non-crystalline 82.4SnO2·7.6P2O5·5.9B2O3·4.1La2O3 was studied in ML-r2SCAN+rVV10 (remark: a learned potential made the glass), where its elastic modulus (E) equals 100 GPa.
amorphous Si61Co27Zr12 oxide was studied in ML-r2SCAN+rVV10 (remark: a learned potential made the glass), where its formation energy equals -2.8 eV/atom.
A neutral N vacancy in Sc3AlN4 [R-3m, no. 166] (N-rich conditions) was studied in ML-DFT (r2SCAN), where its energy of formation equals 3.2 eV.
Within ML-DFT (r2SCAN), CuB5S8 [F-43m, no. 216] (temp. 300 K) is found to have an isotopically pure lattice thermal conductivity of 11 W m⁻¹ K⁻¹.
Within ML-hybrid DFT (HSE06), Sn on In's site in LaInO3 [Pnma] (remark: further charges may be stable) is found to have a transition level ε(+/0) measured from the VBM of 4.3 eV.
Li2CaNi3O8 [P4_332, no. 212] was studied in ML-DFT (r2SCAN), where its static dielectric constant ε_0 equals 12.
Within ML-r2SCAN+rVV10 with HSE06 band edges, Ag (111) deposited on K-terminated KMgF3 (001) is found to have an n-type Schottky barrier height of 5.5 eV.
Within ML-r2SCAN+rVV10 with HSE06 band edges, Fm-3m BaSe(100) on Fm-3m CaO(100) is found to have a valence band step from CaO to BaSe of 0.8 eV.
non-crystalline 63ZnO·15.1In2O3·15.1P2O5·6.8Ta2O5 was studied in ML-r2SCAN+rVV10 (remark: a learned potential made the glass), where its elastic modulus (E) equals 85 GPa.
non-crystalline Si21As21Te43Se15 was studied in ML-DFT (r2SCAN) (remark: a learned potential made the glass), where its DC dielectric constant equals 12.
Fe2TaS4 [P-1] was studied in ML-DFT (r2SCAN), where its predicted electronic band gap equals 0.0 eV.
Within ML-r2SCAN with HSE06 band edges, Sc5Si3 deposited on Si (001), with interfacial O (remark: this method failed a lab check) is found to have an n-type Schottky barrier height of 0.2 eV.